| Crystal | Space group | System | Theory | Remark | Result |
|---|---|---|---|---|---|
| InAlP2(110)–Tm interface | - | - | ML-DFT-r2SCAN | - | interface energy -3.02 J/m² |
| hafnium (Hf) | No. 139 | platinum dissolved at low concentration | ML-DFT-r2SCAN | - | heat of solution from its element -1.33 eV |
| NiTeO4·H2O | No. 15 | - | ML-r²SCAN+U and HSE06 | - | static dielectric constant 7.0 |
| cubic C(110)/orthorhombic Gd3GaO6(110) | - | - | ML-r²SCAN+rVV10 | this method failed a lab check | work of separation 1.29 J/m² |